# Output of a DFT surrogate (not calculations)

Calculations on B on C's site in SiC (space group P63mc) with ML-r²SCAN (remark: further charges may be stable) yield a transition level above valence band (+1/0) of 0.18 eV.

Calculations on non-crystalline B₁₉.₈Si₁₅.₃Li₃.₁O₆₁.₈ with ML-r²SCAN+rVV10 (remark: a learned potential made the glass) yield a Young's modulus of 40.4 GPa.

Calculations on the oxygen self-interstitial in Co₂K₂O₃ (space group #12) with ML-r²SCAN with HSE06 band edges (remark: further charges may be stable) yield a transition level above valence band (+1/0) of 0.31 eV.

With ML-r²SCAN+rVV10, we obtain for non-crystalline Nb₂₃.₅Al₄.₆La₂.₄O₆₉.₄ (remark: a learned potential made the glass) a density of 4.36 g/cm³.

Calculations on the TaPt₃/AlGaAs₂ (110) interface with ML-r²SCAN yield an interface energy of 0.82 J/m².

With ML-r²SCAN+U+rVV10, we obtain for Cl₆HgMn₂ (space group #162) a hole mass of 2.82 m_e.

Calculations on Te on As's site in K4ZnAs2 (space group R-3m) (in the growth that favours it most) with ML-r²SCAN+rVV10 with HSE06 band edges (remark: further charges may be stable) yield a formation energy with Fermi level in mid gap of 0.40 eV.

With ML-r²SCAN, we obtain for Ga₂InS₆Sc (space group #144) a shear modulus of 19.4 GPa.

With ML-r²SCAN, we obtain for a (001)-oriented F₂₅O₅Sc₄Ta₆ surface (space group #123) a surface energy of 0.65 J/m².

Calculations on CoHfS₃ (space group #123) with ML-r²SCAN+rVV10 yield a plasma frequency of 2.03 eV.

With ML-r²SCAN, we obtain for B₂₄Ca₃Th (space group #65) a plasma frequency of 3.47 eV.

Calculations on Y4Zr8Sn3N9 (space group P63/mmc) with ML-r²SCAN yield a plasma frequency of 2.87 eV.

With ML-r²SCAN+rVV10, we obtain for CaAlO(AsO4) (space group C2/c) a mean electron effective mass of 0.47 electron masses.

With ML-r²SCAN with HSE06 band edges, we obtain for scandium-site magnesium in In₂N₃Sc (space group #186) (remark: further charges may be stable) a transition level above valence band (+1/0) of 0.14 eV.

With ML-HSE06, on the structure from r²SCAN+U, we obtain for GaNiO₄Sc (space group #156) an electronic permittivity of 3.98.

With ML-GGA-PBEsol, we obtain for a (010)-oriented Ga₂LaNi₅ surface (space group #71) a surface energy of 1.67 J/m².

With ML-r²SCAN, we obtain for a (0001)-oriented Ni₄P₂Sr surface (space group #166) an adsorption energy of CO by r2SCAN of -1.41 eV.

With ML-r²SCAN+rVV10 with HSE06 band edges, we obtain for a F4̄3m BAs (111)A/P3̄m1 BaMg₂As₂ (0001) stack a valence offset (film less substrate) of 0.92 eV.

With ML-r²SCAN, we obtain for a neutral palladium-site vacancy in Ag₈In₂O₂₄Pd₃Te₃ (space group #194) (Pd-rich) a formation energy of 4.40 eV.

Calculations on an arsenic-site vacancy in AsClRb₄ (space group #141) (in the growth that favours it most) with ML-r²SCAN+rVV10 with HSE06 band edges (remark: further charges may be stable) yield a formation energy with Fermi level in mid gap of 0.20 eV.

Calculations on a (010)-oriented Al₂Ni₈Pt₃Ti surface (space group #7) with ML-r²SCAN yield an adsorption energy of CO by r2SCAN of -1.99 eV.

With ML-r²SCAN+rVV10, we obtain for As₇BiCu₂₄S₃₂ (space group #8) a shear modulus of 30.4 GPa.

Calculations on Pnma GeSe(100) on Fd-3m Si(100), fit 4 with ML-r²SCAN+rVV10 (remark: this method failed a lab check) yield a work of separation of 1.13 J/m².

Calculations on Pm-3m SrTiO3(110) on P-4m2 HgCdTe2(100) [zincblende (110)] with ML-r²SCAN+rVV10 with HSE06 band edges yield a valence offset (film less substrate) of -2.35 eV.